Rough figures, taken from calculations and perturbed at random

polar orthorhombic HfO2, F_O-N_O pair / approximate HSE06 / pair binding energy (F_O(+1) + N_O(0) → F_O–N_O(+1)): 0.13 eV
θ-Al2O3, Li in interstitial configuration carrying total charge +1 / approximate r2SCAN / long-range migration barrier (along [0 1 0]): 0.32 eV